Machine-learning estimates for real and hypothetical materials:

We ran ML-DFT (r2SCAN) on trigonal PdCoTi (P-3m1, trigonal) and found that its volume is 14.0 Å³ per atom. We ran ML-r²SCAN with HSE06 band edges on Si on P's site in GaP (P63mc) (in the growth that favours it most) (remark: further charges may be stable) and found that its formation energy with Fermi level at valence band top (charge 0) is 1.34 eV. When Pt2N3 (C2/c) is calculated with ML-DFT (r2SCAN), the Debye temperature of the mean phonon frequency is 893 K. We ran ML-DFT (r2SCAN) on orthorhombic RhGa3 (Cmmm, orthorhombic) and found that its absorption of a small sphere in water (400 to 700 nm) is 13.4 μm²/μm³. We ran ML-DFT (r2SCAN) on orthorhombic Pt10Pd18In4Nb18Mg5 (Pmmm, orthorhombic) and found that its vibrational free energy (100 K) is 24.7 meV/atom. When monoclinic C18H18Br2N2O2 (P2_1/m, monoclinic) is calculated with ML-r²SCAN+rVV10, the predicted gap slope with log volume is 0.94 eV. When tetragonal Ga2Rh2Sr (P4/nmm, tetragonal) is calculated with ML-DFT (r2SCAN), the resistivity times mean free path along best axis is 16.1 ×10⁻¹⁶ Ω m². We ran ML-DFT (r2SCAN) on trigonal Eu2H3Cl (P-3m1, trigonal) and found that its vibrational free energy (1000 K) is -220 meV/atom.